# ML estimates for possibly hypothetical materials (not first-principles results)

At the ML-r2SCAN+rVV10 level, Mo(110) on top of B-terminated aluminium diboride-structured NbB2(0001) (remark: this method failed a lab check) shows a work of adhesion (limited to the metal's work of cohesion) of 5.5 J/m².

According to ML-r2SCAN+rVV10, Be(0001) on top of ZrO2(001) (baddeleyite type) (remark: this method failed a lab check) has a work of adhesion (limited to the metal's work of cohesion) of 1.30 J/m².

At the ML-r2SCAN+rVV10 level, Rh(001) on top of rock salt-structured VC(110) (remark: this method failed a lab check) shows a work of adhesion (limited to the metal's work of cohesion) of 5.4 J/m².

At the ML-r2SCAN+rVV10 level, Mg(0001) on TiO2(110) (rutile structure) (remark: this method failed a lab check) shows a work of adhesion (limited to the metal's work of cohesion) of 1.39 J/m².

According to ML-r2SCAN+rVV10, Co(0001) on O-ended PdCoO2(0001) (delafossite structure) (remark: this method failed a lab check) has a work of adhesion (limited to the metal's work of cohesion) of 3.35 J/m².

According to ML-r2SCAN+rVV10, CuZn(110) on top of FeB-structured TiSi(001) (remark: this method failed a lab check) has a work of adhesion (limited to the metal's work of cohesion) of 2.75 J/m².

At the ML-r2SCAN+rVV10 level, Ir(001) on top of B-terminated aluminium diboride-structured NbB2(0001) (remark: this method failed a lab check) shows a work of adhesion (limited to the metal's work of cohesion) of 5.3 J/m².

At the ML-r2SCAN+rVV10 level, Sb(0001) on top of α-MoB-structured WB(112) (remark: this method failed a lab check) shows a work of adhesion (limited to the metal's work of cohesion) of 0.60 J/m².

At the ML-r2SCAN+rVV10 level, CuZn(110) on top of TiAl-terminated antiperovskite-structured Ti3AlC(001) (remark: this method failed a lab check) shows a work of adhesion (limited to the metal's work of cohesion) of 2.76 J/m².

At the ML-r2SCAN+rVV10 level, CuAu(101) on top of MnP-structured NiGe(111) (remark: this method failed a lab check) shows a work of adhesion (limited to the metal's work of cohesion) of 2.34 J/m².

At the ML-r2SCAN+rVV10 level, La(001) on top of rock salt-structured KCl(001) (remark: this method failed a lab check) shows a work of adhesion (limited to the metal's work of cohesion) of 0.365 J/m².

According to ML-r2SCAN+rVV10, TiN(001) on top of B-terminated aluminium diboride-structured AlB2(0001) (remark: this method failed a lab check) has a work of adhesion (limited to the metal's work of cohesion) of 1.88 J/m².

According to ML-r2SCAN+rVV10, In(101) on top of thortveitite-structured Sc2Si2O7(111) (remark: this method failed a lab check) has a work of adhesion (limited to the metal's work of cohesion) of 0.454 J/m².

At the ML-r2SCAN+rVV10 level, Li(110) on top of ZrO2(101) (tetragonal zirconia type) (remark: this method failed a lab check) shows a work of adhesion (limited to the metal's work of cohesion) of 1.06 J/m².

According to ML-r2SCAN+rVV10, Cu(111) on top of Mn5Si3-structured Ti5Si3(10−10) (remark: this method failed a lab check) has a work of adhesion (limited to the metal's work of cohesion) of 3.39 J/m².

According to ML-r2SCAN+rVV10, Al(111) on top of fluorite-structured CeO2(110) (remark: this method failed a lab check) has a work of adhesion (limited to the metal's work of cohesion) of 1.89 J/m².

According to ML-r2SCAN+rVV10, Pt3Sn(111) on top of ZrO2-terminated cubic perovskite-structured BaZrO3(001) (remark: this method failed a lab check) has a work of adhesion (limited to the metal's work of cohesion) of 1.20 J/m².

According to ML-r2SCAN+rVV10, Sb(0001) on top of rock salt-structured VC(110) (remark: this method failed a lab check) has a work of adhesion (limited to the metal's work of cohesion) of 0.59 J/m².

According to ML-r2SCAN+rVV10, Tl(0001) on NaCl(001) (rock salt structure) (remark: this method failed a lab check) has a work of adhesion (limited to the metal's work of cohesion) of 0.255 J/m².

At the ML-r2SCAN+rVV10 level, Ca(111) on TiB(210) (FeB structure) (remark: this method failed a lab check) shows a work of adhesion (limited to the metal's work of cohesion) of 1.14 J/m².

At the ML-r2SCAN+rVV10 level, CuZn(110) on top of orthorhombic perovskite-structured SrHfO3(001) (remark: this method failed a lab check) shows a work of adhesion (limited to the metal's work of cohesion) of 1.12 J/m².

At the ML-r2SCAN+rVV10 level, Al3Sc(111) on ZrN(110) (rock salt structure) (remark: this method failed a lab check) shows a work of adhesion (limited to the metal's work of cohesion) of 2.69 J/m².

At the ML-r2SCAN+rVV10 level, Pb(001) on V-ended SrVO3(001) (cubic perovskite structure) (remark: this method failed a lab check) shows a work of adhesion (limited to the metal's work of cohesion) of 0.63 J/m².

According to ML-r2SCAN+rVV10, Cu3Au(111) on ZrN(110) (rock salt structure) (remark: this method failed a lab check) has a work of adhesion (limited to the metal's work of cohesion) of 2.80 J/m².

According to ML-r2SCAN+rVV10, Ca(001) on YF3(111) (β-YF3 structure) (remark: this method failed a lab check) has a work of adhesion (limited to the metal's work of cohesion) of 0.74 J/m².

At the ML-r2SCAN+rVV10 level, Al3Sc(111) on In2O3(11−20) (corundum structure) (remark: this method failed a lab check) shows a work of adhesion (limited to the metal's work of cohesion) of 2.30 J/m².

At the ML-r2SCAN+rVV10 level, Ce(001) on top of rock salt-structured HfC(001) (remark: this method failed a lab check) shows a work of adhesion (limited to the metal's work of cohesion) of 2.44 J/m².

According to ML-r2SCAN+rVV10, TiN(001) on top of Si3N4(0001) (β-silicon nitride type) (remark: this method failed a lab check) has a work of adhesion (limited to the metal's work of cohesion) of 1.75 J/m².

At the ML-r2SCAN+rVV10 level, CoAl(110) on top of SiO2(100) (rutile type) (remark: this method failed a lab check) shows a work of adhesion (limited to the metal's work of cohesion) of 0.355 J/m².

According to ML-r2SCAN+rVV10, Ir(111) on top of In2O3(11−20) (corundum type) (remark: this method failed a lab check) has a work of adhesion (limited to the metal's work of cohesion) of 1.91 J/m².

At the ML-r2SCAN+rVV10 level, Ba(110) on top of ζ-Fe2N-structured Mo2C(111) (remark: this method failed a lab check) shows a work of adhesion (limited to the metal's work of cohesion) of 0.80 J/m².

At the ML-r2SCAN+rVV10 level, Ga(010) on top of La-terminated X1 oxyorthosilicate-structured La2SiO5(010) (remark: this method failed a lab check) shows a work of adhesion (limited to the metal's work of cohesion) of 0.84 J/m².